Surrogate-model predictions:

We ran ML-HSE06 with spin–orbit coupling on the Al0.375Ga0.625As0.6875P0.3125/AlGaP (Al content 25%) interface on Al0.4375Ga0.5625P(001) (remark: this method failed a lab check) and found that its hole barrier from Al0.375Ga0.625As0.6875P0.3125 into Al0.25Ga0.75P is 0.5 eV.

We ran ML-HSE06 with spin–orbit coupling on In0.875Ga0.125As/In0.625Ga0.375As0.8125P0.1875 on InP(001) (remark: this method failed a lab check) and found that its hole barrier from In0.875Ga0.125As into In0.625Ga0.375As0.8125P0.1875 is 0.2 eV.

We ran ML-HSE06 with spin–orbit coupling on the HgCdS (Hg content 56.25%)/CdS0.375Se0.375Te0.25 interface on InP(001) (remark: this method failed a lab check) and found that its hole barrier from Hg0.5625Cd0.4375S into CdS0.375Se0.375Te0.25 is -0.5 eV.

We ran ML-HSE06 with spin–orbit coupling on the AlGaSb (Al content 12.5%)/AlGaSb (Al content 43.75%) interface on InP(001) (remark: this method failed a lab check) and found that its hole barrier from Al0.125Ga0.875Sb into Al0.4375Ga0.5625Sb is 0.1 eV.